This document contains no calculations or measurements, only machine-learned estimates of what each named method would give. Some random noise has been added.

Note that the ML-predicted r2SCAN segregation energy (best interface site versus semiconductor bulk, negative values favour pile-up) for interstitial N at the boundary between Ge(110) and a film of W2B (remark: an idealized interface) is -2.0 eV.
The ML-predicted HSE06 stepwise interstitial binding energy for a complex of one vacancy and one Al on adjoining lattice sites in Ge (Fd-3m) with interstitial Zr attached (remark: all defects neutral) is about 2.1 eV.
The ML-predicted r2SCAN+rVV10 value of the relaxed interfacial work of separation for Au(111) on lithium niobate-type LiTaO3(10-10) with a sheet density of 9.9e14 Cl atoms per cm² where the two meet (remark: this method failed a lab check: a work of adhesion's change between two substrates) is about 0.81 J/m².
Q: What is the ML-predicted r2SCAN+rVV10 relaxed work of adhesion for Cr(110) on N-ended Ti3AlN(001) (antiperovskite structure) with 7.9 atoms/nm² of H between them (remark: this method has passed no lab check, and failed one on pairs that react)? A: 2.4 J/m².
For the interface segregation energy of Be at a site normally held by Ge at the junction of Be and Ge(110) (remark: an idealized interface), ML-predicted r2SCAN yields -0.88 eV.
In ML-predicted HSE06, the pair binding energy (neutral charge states, negative if unbound) associated with a pair of adjacent defects in In2O3 comprising C on the O sublattice and one C atom in an interstitial position is 2.6 eV.
Using ML-predicted HSE06, we find that the complex binding energy (sum of the two neutral formation energies minus that of the neutral pair) for interstitial Co next to an extra Hf atom between lattice sites in zinc-blende ZnSe is 2.25 eV.
For the interstitial-to-cluster binding energy of the defect in germanium made by adding one N atom in an interstitial position to a monovacancy with two Te substituted in its first shell (remark: all defects neutral), ML-predicted HSE06 yields about 2.3 eV.
With the ML-predicted r2SCAN+rVV10 functional, the work of adhesion (energy per area to part the interface into relaxed surfaces, leaving the impurity where the energy is lower) for IrSi(011) (MnP structure) covered first with O impurities at 6.0e14 cm⁻² and then with Au(001) (remark: this method has passed no lab check, and failed one on pairs that react) works out to 1.37 J/m2.
The ML-predicted HSE06 data give the vacancy-dopant cluster binding energy (amount by which the neutral cluster lies below all its isolated neutral parts) for the vacancy-centred As2SeV cluster in Ge as 5.2 eV.
Method: ML-predicted r2SCAN; property: relaxed adhesion energy (work per area to split the interface, minimized over which surface keeps the impurity); structure: the Sn(100)/C54-type TiSi2(010) junction incorporating 5.7e14 F atoms per square centimetre (remark: not checked against measurements); value: 0.54 J/m2.
Modelling P on the N sublattice and substitutional H on the N site on neighbouring sites in AlN (remark: all defects neutral) with ML-predicted HSE06, one finds that the defect-pair binding energy is about 0.34 eV.
Based on ML-predicted r2SCAN+rVV10, the separation energy per unit area (after relaxation, impurity kept on the side that minimizes the energy) for Ru(0001) on rock salt-type SrO(110) with 3.6e14 O atoms per square centimetre where the two meet (remark: this method failed a lab check: a work of adhesion's change between two substrates) is estimated at about 1.32 J/m2.
